1. Mg6CrVO8 (space group P4/mmm), Mg and V on each other's sites, charge: 0: ML-r2SCAN+U energy to exchange two nearby atoms -0.24 eV
2. Pd5S4 (space group I4/m), S and Pd on each other's sites, charge: 0: ML-DFT-r2SCAN energy to exchange two nearby atoms 2.71 eV
3. NiFe₂Si (space group P4/mmm, #123), Ni–Si antisite pair, charge: 0: ML-DFT-r2SCAN energy to exchange two nearby atoms 0.83 eV
4. Zn4CdS5 (space group R3m), Cd and Zn on each other's sites, charge: 0: ML-DFT-r2SCAN energy to exchange two nearby atoms -0.21 eV